Machine-learning estimates, not calculations

When rhombohedral LaAlO3(10-14) on top of Bi2Sn2O7(110) is calculated with estimated r²SCAN+rVV10, the work of separation per unit area is 1.13 J/m^2.

We ran estimated r²SCAN+rVV10 on P4/mmm TiAl(001) on P63/mmc InSe(0001) (remark: this method failed a lab check: work of separation) and found that its work of separation per unit area is 2.71 J/m^2.

We ran estimated r²SCAN+rVV10 on LiOH(001) on top of FeP2(001) and found that its work of separation per unit area is 0.47 J/m^2.

When P-6m2 NbN(10-10) on I4/mcm Ta2Ni(110) is calculated with estimated r²SCAN+rVV10, the work of separation per unit area is 4.57 J/m^2.